| Formula | Space group | Theory | Remark | Highest zone-center phonon [cm⁻¹] |
|---|---|---|---|---|
| Cu2CdTiAs4 | Pmn2_1, no. 31 | ML-HSEsol | without LO-TO splitting | 307 |
| Fe5CoTeO12 | P2/c, no. 13 | ML-r2SCAN+U | without LO-TO splitting | 733 |
| SbCuTe2 | P2_1/m, no. 11 | ML-r2SCAN+rVV10 | without LO-TO splitting | 181 |
| PtSn3S8 | R-3m | ML-r2SCAN+rVV10 | without LO-TO splitting | 344 |
| LiGaGe2As4 | I-4, no. 82 | ML-r2SCANh | without LO-TO splitting | 375 |
| Ca4As2O | I4mm, no. 107 | ML-r2SCAN+rVV10 | without LO-TO splitting | 410 |
| C4H4ClN2AgO3 | C2/c, no. 15 | ML-r2SCAN+rVV10 | without LO-TO splitting | 3393 |
| CaPr2Te4 | I-42d, no. 122 | ML-HSEsol | without LO-TO splitting | 162 |
| Sc8Si7O24(PO4) | Cm | ML-DFT-r2SCAN | without LO-TO splitting | 1142 |
| PoO(SeO3) | Ima2, no. 46 | ML-DFT-r2SCAN | without LO-TO splitting | 806 |
| Mg5Mo5C4N6 | C2/c, no. 15 | ML-DFT-r2SCAN | without LO-TO splitting | 913 |
| Tutton salt K2Co(SO4)2·6H2O | - | ML-r2SCAN+U | without LO-TO splitting | 3617 |